According to an ML model of the study of adsorption in HSE06 (starting from r2SCAN's structures), the (10-10) surface of Ti6Sb2S in P-62m has a H adsorption energy (HSE06) of -1.42 eV.
According to ML-BEEF-vdW, on RPBE's structures, the (0001) facet of CsV in R-3m has an energy of adsorption E<sub>ad</sub> of nitrogen at the BEEF-vdW level of -0.04 eV.
At the ML model of the study of adsorption in HSE06+D4 (starting from r2SCAN's structures) level, the (110) facet of CoIrGe<sub>2</sub> in Pmc2<sub>1</sub> shows an OH adsorption energy (HSE06+D4) of -0.37 eV.
At the ML model of the study of adsorption in HSE06+D4 (starting from r2SCAN's structures) level, the (010) facet of TaNb<sub>2</sub>Ni in Cmmm shows a F adsorption energy (HSE06+D4) of -2.18 eV.
According to an ML model of the study of adsorption in HSE06+D4 (starting from r2SCAN+rVV10's structures), the (111) facet of BaRhSn<sub>2</sub> in Cmcm has an O adsorption energy (HSE06+D4) of -0.26 eV.
According to an ML model of the study of adsorption in HSE06 (starting from r2SCAN's structures), the (100) surface of CaNbPd6 in P4/mmm has an E<sub>ads</sub> of CO (HSE06) of -1.80 eV.
According to an ML model of the study of adsorption in HSE06 (starting from r2SCAN's structures), the (311) facet of Sn<sub>2</sub>In<sub>2</sub>O<sub>7</sub> in Fd-3m has an E<sub>ads</sub> of NH<sub>3</sub> (HSE06) of -1.59 eV.
According to ML-RPBE, the (001) facet of Pu<sub>5</sub>S<sub>7</sub> in C2/m has a RPBE adsorption energy of H of 0.05 eV.
According to an ML model of the study of adsorption in HSE06+D4 (starting from r2SCAN's structures), the (112) surface of Ta5GeAl2 in I4/mcm has a CO adsorption energy (HSE06+D4) of -3.32 eV.
According to ML-r²SCAN, the (041) facet of La<sub>5</sub>NiGe<sub>2</sub> in Pbam has a ΔE_Cl* (r2SCAN) of -3.28 eV.
At the ML-r²SCAN level, the (101) facet of Sr<sub>3</sub>Rh<sub>4</sub>Si<sub>4</sub> in Immm shows a r²SCAN adsorption energy of NH<sub>3</sub> of -0.96 eV.
According to ML-RPBE, the (111) facet of Zr<sub>3</sub>Pd<sub>12</sub>In in P4/mmm has a RPBE adsorption energy of H of -0.57 eV.